# Predictions of a model fitted to DFT for known or invented materials (not calculations)

H in an interstitial position in sodium hexafluoroscandate (P2_1/c, #14) (optimal growth conditions for forming the defect) was studied in ML-r²SCAN with HSE06 band edges (remark: further charges may be stable), where its defect formation enthalpy with the Fermi energy at midgap equals 1.03 eV.